Estimates for ideal, clean interfaces

| compound | method | remark | work of separation [J/m²] |
|---|---|---|---|
| LaSF(001) (P4/nmm) on a CdSiAs2(110) (I-42d) substrate | ML-predicted r2SCAN+rVV10 | - | 0.77 |
| Pbcn V2C(110) on P41212 SiO2(001) | ML-predicted r2SCAN+rVV10 | this method failed a lab check: work of separation | 3.09 |
| GaN(10-10) (P6_3mc) on a SrUO4(01-12) (R-3m) substrate | ML-predicted r2SCAN+rVV10 | - | 1.1 |
| IrSi(011) (Pnma) on a Sn(101) (I4_1/amd) substrate | ML-predicted r2SCAN+rVV10 | - | 1.89 |
| Ni(110) (Fm-3m) on a Mo2C(010) (Pbcn) substrate | ML-predicted r2SCAN+rVV10 | - | 4.25 |
| Pd7Se2(001) (P2_1/c) on a Fe4N(100) (Pm-3m) substrate | ML-predicted r2SCAN+rVV10 | - | 3.69 |
| NbRh3(111) (Pm-3m) on a LuRh2(111) (Fd-3m) substrate | ML-predicted r2SCAN+rVV10 | - | 4.53 |
| Rh(111)/TiC(001) (rock salt structure) stack | ML-predicted r2SCAN+rVV10 | this method has passed no lab check, and failed one on pairs that react | 3.63 |